crystal, space group, case, theory, remark, result
Cs2UO9P2, Pmmn, -, ML-r2SCANh, -, predicted bandgap energy 3.69 eV
SrS(100) covered by PdAs2(111), -, -, ML-r2SCAN+rVV10 with HSE06 band edges, this method failed a lab check, electron barrier height 1.32 eV
amorphous As19Ta10Se71, -, -, an ML model of a learned potential, -, density 4.51 g/cm3
"ZnGa2O4(111)/MnPS3(001) heterojunction, coincidence cell 2", -, -, ML-r2SCAN+rVV10 with HSE06 band edges, -, Ev(ZnGa2O4) - Ev(MnPS3) 1.08 eV
a-(Al2O3)0.378(SiO2)0.425(Ta2O5)0.197, -, -, ML-DFT (r2SCAN), a learned potential made the glass, ΔEf -3.00 eV/atom
"In0.6875Al0.3125As0.3125Sb0.6875/Ga0.6875Al0.3125Sb, strained to Al0.6875Ga0.3125Sb (001)", -, -, ML-HSE06 + SOC, this method failed a lab check, Ec(Al0.3125Ga0.6875Sb) - Ec(In0.6875Al0.3125As0.3125Sb0.6875) 0.39 eV
Pm-3m MgPd(110) on Pnma SrV2O6(101), -, -, ML-r2SCAN+rVV10 with HSE06 band edges, this method failed a lab check, electron barrier height 0.44 eV
two-layer GeTeSe, -, -, ML-r2SCAN+rVV10, this method failed a lab check, work of separation W_sep 0.286 J m⁻²
amorphous As28Ga21Se51, -, -, ML-r2SCAN with HSE06's shift, a learned potential made the glass; this method failed a lab check, predicted optical band gap (Tauc) 1.44 eV
C16H12ClFO2S, P-1, -, ML-r2SCAN+rVV10, -, valence-band hole effective mass 9.9 m_e
Cs2PdN2O4Cl2, P-1, -, ML-DFT (r2SCAN), -, electron effective mass 4.2 m_e
Sc3CoC4/β-Ga2O3(001) Schottky contact, -, -, ML-r2SCAN with HSE06 band edges, this method failed a lab check, electron barrier height -0.12 eV
solid solution of chromium in silver at a temperature of 600 K, -, -, ML-DFT (r2SCAN), -, Gibbs energy of GB segregation -0.04 eV
Ag2Ga3NaS5O, P3m1, -, ML-r2SCAN+rVV10, -, enthalpy of formation -0.87 eV/atom
CrCaK3SbHO8, C2, "K_i migration, ion charge: 2, path: the easiest", ML-HSE06 on a learned potential's paths, -, migration energy barrier 0.25 eV
P3121 BeF2(10-10) on Cmc21 Si2N2O(100), -, -, ML-r2SCAN+rVV10 with HSE06 band edges, -, Ev(BeF2) - Ev(Si2N2O) -3.51 eV
BAsO4(100)/Zn2SnO4(100) [spinel (110)] heterojunction, -, -, ML-r2SCAN+rVV10 with HSE06 band edges, -, Ev(BAsO4) - Ev(Zn2SnO4) -2.51 eV
PuUK2Se4, P2/m, -, ML-r2SCAN+rVV10, -, shear elastic modulus 23.3 GPa
PtIn2(111)/BeO(11-20), -, -, ML-r2SCAN+rVV10, this method failed a lab check, W_sep 0.42 J m⁻²
RaAs2O6, R32, F dopant on an O site (FO), ML-r2SCAN with HSE06 band edges, further charges may be stable, (-1/0) CTL above the VBM 3.68 eV
Sc(0001) coating on HfN(001) (rock salt structure), -, -, ML-r2SCAN+rVV10, this method failed a lab check, W_sep 2.91 J m⁻²
Lu2O3(100)/InSb(110) heterojunction, -, -, ML-r2SCAN+rVV10 with HSE06 band edges, -, Ev(Lu2O3) - Ev(InSb) -2.83 eV
LaCaO2, P21/m, -, ML-DFT (r2SCAN), -, predicted bandgap energy 0.00 eV
Nb4SnB3, P63/mmc, -, ML-DFT (r2SCAN), -, bare plasma frequency ωpl 3.54 eV
a-Ge50Sb11Te10Se29 (at.%), -, -, ML-r2SCAN+rVV10, a learned potential made the glass, energy of formation -0.01 eV/atom
InGaSb2(001) [zincblende (100)]/AgAlO2(10-10) heterojunction, -, -, ML-r2SCAN+rVV10 with HSE06 band edges, -, Ev(InGaSb2) - Ev(AgAlO2) 2.61 eV
Ir3Mo on amorphous ZrO2, -, -, ML-DFT (r2SCAN), a learned potential made the glass, work of separation with slabs frozen at the interface geometry 2.43 J m⁻²
ZnCl2, P42/nmc, -, ML-hybrid DFT (HSE06), -, predicted bandgap energy 5.29 eV
Al4Ga3AgCa2, P-4m2, -, ML-DFT (r2SCAN), -, shear elastic modulus 36.3 GPa
ScCaO2, Fd-3m, (110)-oriented surface, ML-DFT (r2SCAN), -, WF 2.95 eV
ZnF2, P-4m2, "neutral F-site vacancy (VF), F-rich", ML-DFT (r2SCAN), -, formation energy E_f 5.33 eV
Bi2Al4O9(100)/SrTiO3(100) heterojunction, -, -, ML-r2SCAN+rVV10 with HSE06 band edges, -, Ev(Bi2Al4O9) - Ev(SrTiO3) 0.24 eV